At the ML-r²SCAN level, Ni2InSn [Pmm2] shows a reflectivity at the bottom of the spectral dip of 38 %.

At the ML-r²SCAN+rVV10 level, Ac2SnSe [R-3m] shows a reflectivity at the bottom of the spectral dip of 29 %.

At the ML-r²SCAN level, Mg10Sc6Zn6Ga2Fe [P-62m] shows a reflectivity at the bottom of the spectral dip of 54 %.

According to ML-r²SCAN, Hf2Ta3W [R-3m] has a reflectivity at the bottom of the spectral dip of 51 %.

According to ML-r²SCAN, Ti7V6N12 [R-3] has a reflectivity at the bottom of the spectral dip of 42 %.

At the ML-r²SCAN level, NdIrIn [P-62m] shows a reflectivity at the bottom of the spectral dip of 46 %.

According to ML-r²SCAN, Ca4YGa7Pt2 [Immm] has a reflectivity at the bottom of the spectral dip of 47 %.

At the ML-r²SCAN+rVV10 level, scandium monoselenide [P6_3/mmc] shows a reflectivity at the bottom of the spectral dip of 10 %.

According to ML-r²SCAN, BaSb3Pt4RhN [I4/mmm] has a reflectivity at the bottom of the spectral dip of 41 %.

At the ML-r²SCAN level, Y3Mg2Zn22Co4 [C2/m] shows a reflectivity at the bottom of the spectral dip of 58 %.

According to ML-r²SCAN, ZrTi2Al2ZnGaPd [P2/m] has a reflectivity at the bottom of the spectral dip of 45 %.

At the ML-r²SCAN level, Ca3YSr2As6 [C2/m] shows a reflectivity at the bottom of the spectral dip of 21 %.

According to ML-r²SCAN, Sc4TiZr3N8 [R-3m] has a reflectivity at the bottom of the spectral dip of 6 %.

At the ML-r²SCAN level, In4GeSeS2 [P2/m] shows a reflectivity at the bottom of the spectral dip of 40 %.

According to ML-r²SCAN, Yb2Nb17 [I4132] has a reflectivity at the bottom of the spectral dip of 54 %.

According to ML-r²SCAN, Sr3Eu4Co34Si9Ru3 [P2/m] has a reflectivity at the bottom of the spectral dip of 50 %.

At the ML-r²SCAN level, ScZrNi2Al4 [Amm2] shows a reflectivity at the bottom of the spectral dip of 46 %.

According to ML-r²SCAN, HfPdIr [P4/nmm] has a reflectivity at the bottom of the spectral dip of 44 %.

According to ML-r²SCAN+rVV10, Au2InLaSe4 [I4mm] has a reflectivity at the bottom of the spectral dip of 28 %.

According to ML-r²SCAN, NbPd6Se [I4mm] has a reflectivity at the bottom of the spectral dip of 54 %.

According to ML-r²SCAN, La3CuAg4 [I4/mmm] has a reflectivity at the bottom of the spectral dip of 44 %.

At the ML-r²SCAN level, Al2Cu2Ag2Pd7 [P2_12_12_1] shows a reflectivity at the bottom of the spectral dip of 53 %.

According to ML-r²SCAN, Mn2GaSi [P-31m] has a reflectivity at the bottom of the spectral dip of 46 %.

At the ML-r²SCAN level, Mg8Au2Hg3 [Cmmm] shows a reflectivity at the bottom of the spectral dip of 66 %.

At the ML-r²SCAN level, Li3YCu8 [P3m1] shows a reflectivity at the bottom of the spectral dip of 53 %.

According to ML-r²SCAN, Y3Mg3Pt2Ag [P-62m] has a reflectivity at the bottom of the spectral dip of 48 %.

According to ML-r²SCAN, Cu3S2 [Fdd2] has a reflectivity at the bottom of the spectral dip of 12 %.

According to ML-r²SCAN+rVV10, ScCuSb2 [P4/nmm] has a reflectivity at the bottom of the spectral dip of 51 %.

According to ML-r²SCAN, LaFeCoAl [R3m] has a reflectivity at the bottom of the spectral dip of 49 %.

According to ML-r²SCAN, Ir3Ga2Hf8 [Cmmm] has a reflectivity at the bottom of the spectral dip of 45 %.

At the ML-r²SCAN level, Sr4AgMg3 [Pmm2] shows a reflectivity at the bottom of the spectral dip of 53 %.

At the ML-r²SCAN level, Ir4AlB3 [Pmmm] shows a reflectivity at the bottom of the spectral dip of 39 %.